Machine-learning estimates, not calculations

The 0 state of S_Se–V_Se pair in ZnSe (F-43m) (zinc-blende) was studied in surrogate HSE06, where its hopping barrier for long-range diffusion equals 2.31 eV. Within surrogate HSE06, As on O's site next to Mo on Be's site in wurtzite BeO is found to have an energy gain upon As_O(-1) + Mo_Be(+2) → As_O–Mo_Be(+1) of 3.39 eV.